ML-DFT-r2SCAN predicts that MnIn2Ti2Te6 [C2/m] (remark: without LO-TO splitting) has a highest optical phonon frequency at Γ of 218 cm-1.
ML-DFT-r2SCAN gives La3Mn3Be6P5N4 [P-1] a bulk modulus B_0 of 106 GPa.
ML-DFT-r2SCAN predicts that Ba₂Ag₇Ca₂ [C2/m, monoclinic] has a predicted electronic band gap of 0.00 eV.
ML-r2SCAN+rVV10 gives the HfGe₂SeS₃(211) surface [Pnma, orthorhombic] an ionization energy of 5.44 eV.
ML-r2SCAN+rVV10 with HSE06 band edges gives monolayer MoSe2 on WSi2(110) (remark: this method failed a lab check) an n-type barrier height of 0.60 eV.
ML-r2SCAN with HSE06's shift predicts that Bi₂O₃–Al₂O₃ glass (71 mol% Bi₂O₃, 29 mol% Al₂O₃) (remark: a learned potential made the glass; this method failed a lab check) has a predicted Tauc bandgap E_g of 3.27 eV.
ML-DFT-r2SCAN gives non-crystalline Co₅₇Hf₁₇Fe₁₇Zr₉ (at.%) (remark: a learned potential made the glass) a gravimetric density of 9.90 g cm⁻³.
ML-HSE06+SOC gives an In₀.₁₈₇₅Al₀.₂₅Ga₀.₅₆₂₅As₀.₃₁₂₅Sb₀.₆₈₇₅/In₀.₃₁₂₅Al₀.₆₈₇₅As₀.₇₅Sb₀.₂₅ heterostructure (substrate: InP₀.₇₅Sb₀.₂₅(001)) (remark: this method failed a lab check) a barrier height for holes going from In₀.₁₈₇₅Al₀.₂₅Ga₀.₅₆₂₅As₀.₃₁₂₅Sb₀.₆₈₇₅ to In₀.₃₁₂₅Al₀.₆₈₇₅As₀.₇₅Sb₀.₂₅ of 0.40 eV.
ML-DFT-r2SCAN predicts that a dilute Ge solute in Os [Fm-3m] has a heat of solution ΔH_sol from the pure element of 1.24 eV.
ML-r2SCAN+U+rVV10 predicts that V₇O₈ [Fm-3m, cubic] has a predicted electronic band gap of 0.29 eV.
ML-r2SCAN+rVV10 predicts that BiIn2Se4I [R-3c] has an isotopically pure average lattice thermal conductivity at 300 K (r2SCAN, BTE) of 1.07 W/(m·K).
ML-DFT-r2SCAN predicts that Fe and Au on each other's sites in Fe3AuAs [Pm-3m] (charge: 0) has a total energy change on exchanging the positions of two nearby atoms of 0.89 eV.
ML-r2SCAN, quasi-harmonic to first order gives Mg₃V₆O₁₁ [P-3m1, trigonal] an average linear CTE at 300 K (r2SCAN) of 5.9 10⁻⁶/K.
ML-RPBE predicts that the MgGa₂FeCoNi₅(021) surface [Cmmm, orthorhombic] has a ΔE_ads(OH) at the RPBE level of -0.69 eV.
ML-DFT-r2SCAN predicts that the La₅Pt₂(110) surface [C2/c, monoclinic] has a work function φ of 2.69 eV.
ML-r2SCAN+rVV10 with HSE06 band edges gives the lead(II) oxide (001)/titanium aluminide (101) interface an n-type barrier height of 0.57 eV.